Crystal; Space group; Method; Result
SrPdIrO₆; P312; ML-r²SCAN and HSE06; static permittivity 13.2
Ge(001)–ScSn₂ interface; -; ML-r²SCAN; interface energy 0.31 J/m²